ML estimates (not simulated directly)

compound	space group	method	mean electron effective mass [electron masses]
C16H16N6O8	C2	ML-r²SCAN+rVV10	7.9
Fe2W3O12	P-1	ML-r²SCAN+U	28
Ag3BS3	I-4m2	ML-r²SCAN+rVV10	0.259
HPOF2	Pbca	ML-r²SCAN+rVV10	1.39
K2CaZr2Tl2Se7	P21	ML-r²SCAN+rVV10	1.08
CsLiSnF6	Pbcn	ML-DFT-r2SCAN	0.75
ordered BaVSe3.5S0.5	R3	ML-DFT-r2SCAN	3.8
ordered ZnBeSe1.5S0.5	C2	ML-DFT-r2SCAN	0.31